Crystal	Symmetry	Functional	Bulk modulus [GPa]
lanthanum disilicate	Pnma	ML-r2SCAN	101
K2BaSr2SiO8	Cmce	ML-r2SCAN	67
V2P12IrPt9	P2/m	ML-r2SCAN+rVV10	185
Sm6PdBi2Si7	Pm	ML-r2SCAN	80
Y2Zn5Ga3	Cmc21	ML-r2SCAN	84
YNi2OsB2	R-3m	ML-r2SCAN	209
Zn5Sc3	P4/mmm	ML-r2SCAN+rVV10	85
Sc6Si2O2N	C2/c	ML-r2SCAN	122
Co2TaRh	Fm-3m	ML-r2SCAN	229
Sc36Au17C18As	P-6m2	ML-r2SCAN	114
La2Y6PdRh3Au4	R3m	ML-r2SCAN+rVV10	84
Fr3Mn2Br7	I4/mmm	ML-r2SCAN+U+rVV10	22.9